Estimated by a model fitted to DFT

Task: estimate the ML-predicted r2SCAN+rVV10 result for a tetragonal Pt3Ge(101)/trigonal BaSb2O6(11-20) stack (remark: this method failed a lab check: work of separation).
Answer: work of separation (WoS) 1.38 J m-2

Q: What does ML-predicted r2SCAN+rVV10 give for a hexagonal Co(10-11)/monoclinic ZnSiO3(110) stack (remark: this method failed a lab check: work of separation)?
A: The work of separation (WoS) is 1.54 J m-2.

Q: What does ML-predicted r2SCAN+rVV10 give for a tetragonal In(110)/tetragonal Co2B(101) stack?
A: The work of separation (WoS) is 2.56 J m-2.

Q: What does ML-predicted r2SCAN+rVV10 give for Imm2 Cu2SnTe3(101) on Fm-3m InTe(111)?
A: The work of separation (WoS) is 0.81 J m-2.

Q: What does ML-predicted r2SCAN+rVV10 give for the Ir(001)–HfC(001) (rock salt structure) interface (remark: this method has passed no lab check, and failed one on pairs that react)?
A: The interfacial cleavage energy is 4.12 J m-2.

Q: What does ML-predicted r2SCAN+rVV10 give for the Au(001)–Zr-terminated SrZrO3(010) (orthorhombic perovskite structure) interface (remark: this method failed a lab check: a work of adhesion's change between two substrates)?
A: The interfacial cleavage energy is 1 J m-2.

Q: What does ML-predicted r2SCAN+rVV10 give for an orthorhombic Co2Si(100)/cubic Cu(110) stack?
A: The work of separation (WoS) is 4.23 J m-2.

Task: estimate the ML-predicted r2SCAN+rVV10 result for a cubic Ir(110)/cubic PrPt2(100) stack.
Answer: work of separation (WoS) 4.48 J m-2

Task: estimate the ML-predicted r2SCAN+rVV10 result for a tetragonal NbAs(103)/tetragonal CsN3(110) stack (remark: this method failed a lab check: work of separation).
Answer: work of separation (WoS) 0.19 J m-2

Task: estimate the ML-predicted r2SCAN+rVV10 result for the Li(110)–SrHfO3(001) (orthorhombic perovskite structure) interface (remark: this method failed a lab check: a work of adhesion's change between two substrates).
Answer: interfacial cleavage energy 1.2 J m-2

Q: What does ML-predicted r2SCAN+rVV10 give for an orthorhombic V2B3(010)/cubic Mg2Si(110) stack (remark: this method failed a lab check: work of separation)?
A: The work of separation (WoS) is 2.66 J m-2.

Task: estimate the ML-predicted r2SCAN+rVV10 result for the Al(111)–ZnGa2O4(001) (spinel structure) interface (remark: this method failed a lab check: a work of adhesion's change between two substrates).
Answer: interfacial cleavage energy 1.25 J m-2

Q: What does ML-predicted r2SCAN+rVV10 give for the Co(0001)–MoN(0001) (δ-MoN structure) interface (remark: this method has passed no lab check, and failed one on pairs that react)?
A: The interfacial cleavage energy is 3.57 J m-2.

Task: estimate the ML-predicted r2SCAN+rVV10 result for a tetragonal TaRu(101)/monoclinic TaSb2(20-1) stack.
Answer: work of separation (WoS) 3.02 J m-2

Task: estimate the ML-predicted r2SCAN+rVV10 result for a cubic LiGa(100)/cubic MgPd(110) stack.
Answer: work of separation (WoS) 1.86 J m-2

Task: estimate the ML-predicted r2SCAN+rVV10 result for a cubic BAs(110)/cubic Rb2O(110) stack.
Answer: work of separation (WoS) 0.75 J m-2

Task: estimate the ML-predicted r2SCAN+rVV10 result for a monoclinic HfTe3(001)/hexagonal AlTi4N3(0001) stack.
Answer: work of separation (WoS) 2.46 J m-2

Task: estimate the ML-predicted r2SCAN+rVV10 result for Fdd2 Y3Ge5(001) on P63/mmc Cd(10-10).
Answer: work of separation (WoS) 1.33 J m-2

Q: What does ML-predicted r2SCAN+rVV10 give for a cubic Li2AgSb(100)/cubic SrTe(100) stack?
A: The work of separation (WoS) is 0.88 J m-2.

Q: What does ML-predicted r2SCAN+rVV10 give for Fd-3m Bi2Ru2O7(100) on Pnma NiSi(001)?
A: The work of separation (WoS) is 3 J m-2.

Q: What does ML-predicted r2SCAN+rVV10 give for P-3m1 ZrTe2(0001) on P63/mcm Hf5Ge3(0001)?
A: The work of separation (WoS) is 1.66 J m-2.

Q: What does ML-predicted r2SCAN+rVV10 give for Ir(111) on InTaO4(−111) (wolframite structure) (remark: this method failed a lab check: a work of adhesion's change between two substrates)?
A: The interfacial cleavage energy is 1.34 J m-2.

Q: What does ML-predicted r2SCAN+rVV10 give for R-3m Ba3Nb2O8(01-12) on P4/nmm CaHCl(001)?
A: The work of separation (WoS) is 0.44 J m-2.

Q: What does ML-predicted r2SCAN+rVV10 give for I4/mmm TiAl3(001) on Cmc21 K2Se3(010) (remark: this method failed a lab check: work of separation)?
A: The work of separation (WoS) is 2.31 J m-2.

Q: What does ML-predicted r2SCAN+rVV10 give for Fm-3m Au(100) on P42/mnm ZnF2(100) (remark: this method failed a lab check: work of separation)?
A: The work of separation (WoS) is 0.44 J m-2.

Task: estimate the ML-predicted r2SCAN+rVV10 result for a cubic CoAl(100)/tetragonal ZnIn2Se4(100) stack (remark: this method failed a lab check: work of separation).
Answer: work of separation (WoS) 2.36 J m-2

Q: What does ML-predicted r2SCAN+rVV10 give for P63/mmc Ti3SiC2(0001) on I4/mcm V5Si3(101)?
A: The work of separation (WoS) is 4.26 J m-2.

Task: estimate the ML-predicted r2SCAN+rVV10 result for a tetragonal ZnIn2Se4(100)/cubic CaF2(110) stack.
Answer: work of separation (WoS) 0.23 J m-2

Task: estimate the ML-predicted r2SCAN+rVV10 result for a cubic ThTe(110)/rhombohedral NaTmS2(0001) stack (remark: this method failed a lab check: work of separation).
Answer: work of separation (WoS) 1 J m-2

Task: estimate the ML-predicted r2SCAN+rVV10 result for a cubic GaAs(110)/tetragonal InGaP2(100) [zincblende (110)] stack.
Answer: work of separation (WoS) 1.81 J m-2

Q: What does ML-predicted r2SCAN+rVV10 give for a tetragonal Nb4O5(100)/cubic NaCl(110) stack (remark: this method failed a lab check: work of separation)?
A: The work of separation (WoS) is 0.98 J m-2.

Task: estimate the ML-predicted r2SCAN+rVV10 result for a hexagonal Sc5Ge3(10-10)/tetragonal ZrAl3(101) stack.
Answer: work of separation (WoS) 2.72 J m-2